| Compound | Space group | Case | Method | Remark | Result |
|---|---|---|---|---|---|
| MnFe(GdS3)2 | P-1, #2 | - | ML-r2SCAN+U | - | G-modulus 34.5 GPa |
| hafnium zirconium silicon oxide glass (Hf0.58Zr0.35Si0.07O2) | - | - | ML-r2SCAN meta-GGA | a learned potential made the glass | static relative permittivity 19.5 |
| Ru(11-20)/1L-Bi2Te3 contact | - | - | ML-r2SCAN+rVV10 | - | unrelaxed separation energy per unit area 4.07 J m-2 |
| SrMg2As2(0001) deposited on BaHCl(001) | - | - | ML-r2SCAN+rVV10 with HSE06 band edges | - | valence band offset Ev(SrMg2As2) − Ev(BaHCl) 2.55 eV |
| monolayer MoSSe (S side down) on PdTe2 | - | - | ML-r2SCAN+rVV10 with HSE06 band edges | this method failed a lab check | Schottky barrier Φn 0.49 eV |
| WRh3 on ZnSe(001) | - | - | ML-r2SCAN with HSE06 band edges | this method failed a lab check | Schottky barrier Φn 1.45 eV |
| Mn4FeC2(20-1) surface | C2, #5 | - | ML-r2SCAN meta-GGA | - | E_surf 1.90 J m-2 |
| Pb(111) on LiTaO3(11−20) (lithium niobate structure) | - | - | ML-r2SCAN+rVV10 | this method failed a lab check | work of separation 0.40 J m-2 |
| Rb2AgVTe4 | Fddd | neutral Ag vacancy, Ag-rich | ML-r2SCAN+rVV10 | - | formation enthalpy 0.99 eV |
| Mo(110)/CaO(001) (rock salt type) stack | - | - | ML-r2SCAN+rVV10 with HSE06 band edges | - | Schottky barrier Φn 2.04 eV |
| Lu2Ti2O7(110) deposited on BaSnO3(100), fit 3 | - | - | ML-r2SCAN+rVV10 with HSE06 band edges | - | valence band offset Ev(Lu2Ti2O7) − Ev(BaSnO3) -0.31 eV |
| aluminum zirconium lanthanum oxide glass (Zr/(Al+Zr+La) = 0.11, La/(Al+Zr+La) = 0.09) | - | - | ML-r2SCAN with HSE06's shift | a learned potential made the glass; this method failed a lab check | estimated Tauc bandgap Eg 5.88 eV |